ML-r2SCAN and r2SCAN+rVV10 gives BiSbS$_3$ (space group P2/m) a highest polar longitudinal frequency of 300 cm-1. ML-DFT-r2SCAN predicts that Ca$_4$Ag$_2$N (space group I4$_1$/amd) has a reflectance (dip in reflectance) of 36.2 %. ML-DFT-r2SCAN gives S$_2$Ga$_3$Al$_5$ (space group Ibam) a highest plasma frequency of 5.01 eV. ML-DFT-r2SCAN gives SMn$_4$P$_2$ (space group P4$_2$/mnm) a resistivity times mean free path of 40.2 ×10⁻¹⁶ Ω m². ML-DFT-r2SCAN gives Ta4Co22Ni12Ru (space group P4/mmm) a mean interband ε2 from 800 to 2500 nm of 55.8. ML-DFT-r2SCAN predicts that a neutral O vacancy in Fe2UO6 (space group P42/mnm) has a change of the net moment by a vacancy of 1.661 μB. ML-r2SCAN+rVV10 shifted to the HSE06 gap gives Pb2CdS3 (space group P3m1) a birefringence at long wavelengths of 0.053. ML-DFT-r2SCAN gives AgAs$_3$S$_5$ (space group C2/m) an electron density of states mass of 0.75 m_e. ML-DFT-r2SCAN predicts that TaMo$_2$RhN (space group P4/mmm) has a lowest plasma frequency of 4.73 eV. ML-DFT-r2SCAN predicts that Sc$_3$ZnO (space group P6$_3$/m) has a transverse sound speed of 3.65 km/s. ML-r2SCAN shifted to the HSE06 gap gives NaGd2CuS4 (space group Cmcm) a birefringence at 589 nm of 0.160. ML-r2SCANh gives AlVSb$_2$W$_2$O$_{13}$ (space group P2$_1$2$_1$2$_1$) a net moment of 0.000 μB per atom.